Estimates from a network trained on simulations for real and hypothetical materials.

With ML-r2SCAN+rVV10, we obtain for Y2Te2Se [R-3m] a predicted volume deformation potential of the minimum direct band gap of 2.57 eV. Calculations on CsYS2 [R-3m] with ML-r2SCAN+rVV10 yield a predicted volume deformation potential of the minimum direct band gap of 1.59 eV. Calculations on Li9CaSc2Sb3Se16 [Cmcm] with ML-r2SCAN+rVV10 yield a predicted volume deformation potential of the minimum direct band gap of 0.91 eV. Calculations on Ba(SCN)Cl [P2_1/m] with ML-r2SCAN yield a predicted volume deformation potential of the minimum direct band gap of 1.21 eV. Calculations on YInFe2O6 [C2/c] with ML-r2SCAN yield a predicted volume deformation potential of the minimum direct band gap of -1.79 eV. With ML-r2SCAN, we obtain for SrNb2O6 [C2/m] a predicted volume deformation potential of the minimum direct band gap of -0.14 eV. Calculations on NbTe2Cl2 [P-1] with ML-r2SCAN+rVV10 yield a predicted volume deformation potential of the minimum direct band gap of 1.63 eV. With ML-r2SCAN+U, we obtain for Ba3LaMnCrO8 [Amm2] a predicted volume deformation potential of the minimum direct band gap of -0.70 eV. Calculations on Al2CO [I-42d] with ML-r2SCAN yield a predicted volume deformation potential of the minimum direct band gap of -1.57 eV. Calculations on CaSn(PO4)2 [Ima2] with ML-r2SCAN yield a predicted volume deformation potential of the minimum direct band gap of -6.70 eV. Calculations on Ba7W4O19 [C2/m] with ML-r2SCAN yield a predicted volume deformation potential of the minimum direct band gap of -0.37 eV. With ML-r2SCAN, we obtain for BaAgCrN3 [C2/m] a predicted volume deformation potential of the minimum direct band gap of 0.27 eV. Calculations on AgBi5S8 [F-43m] with ML-r2SCAN+rVV10 yield a predicted volume deformation potential of the minimum direct band gap of 0.51 eV. Calculations on Ba3ZrNb4O15 [P4bm] with ML-r2SCAN yield a predicted volume deformation potential of the minimum direct band gap of -0.82 eV. With ML-r2SCAN+U+rVV10, we obtain for NaTi2Cl9 [P63/m] a predicted volume deformation potential of the minimum direct band gap of 0.36 eV. Calculations on Ge2Si [Cmcm] with ML-r2SCAN yield a predicted volume deformation potential of the minimum direct band gap of -1.41 eV.